Machine-learning estimates, not calculations

Fm-3m NdSb(100) on Im-3m W(110) by surrogate r2SCAN+rVV10 → work of separation 2.49 J/m²
P6₃/mmc PtSn(10-11) on Im-3m Mo(110) by surrogate r2SCAN+rVV10 → work of separation 3.52 J/m²
I4/m Ti₅Te₄(110) on P6/mmm NbB₂(10-11) by surrogate r2SCAN+rVV10 → work of separation 1.25 J/m²
P6/mmm TiB2(0001) on Pm-3m TbZn(100) by surrogate r2SCAN+rVV10 → work of separation 4.4 J/m²
Pm-3m NiAl(110) on Fm-3m HoS(100) by surrogate r2SCAN+rVV10 → work of separation 1.57 J/m²
P63/mmc Zr(10-10) on Pnma NiSi(011) by surrogate r2SCAN+rVV10 → work of separation 5.07 J/m²
C(111) (diamond type) with a Ba(110) overlayer by surrogate r2SCAN+rVV10 (remark: this method failed its lab check) → work of separation 1.22 J/m²
Pm-3m Ni3Si(100) on P42/mnm Bi2MgO6(100) by surrogate r2SCAN+rVV10 (remark: this method failed a lab check: work of separation) → work of separation 4.03 J/m²
Fm-3m Cs₂PtCl₆(110) on Pnma BaI₂(101) by surrogate r2SCAN+rVV10 → work of separation 0.23 J/m²
P4/mbm Nb₃B₂(100) on Fm-3m Ca(110) by surrogate r2SCAN+rVV10 → work of separation 2.31 J/m²
Ibam Ti₆Ge₅(110) on Fm-3m HfB₁₂(111) by surrogate r2SCAN+rVV10 → work of separation 4.81 J/m²
Fd-3m Ti₂C(100) on P-4m2 AlInAs₂(001) [zincblende (100)] by surrogate r2SCAN+rVV10 (remark: this method failed a lab check: work of separation) → work of separation 2.21 J/m²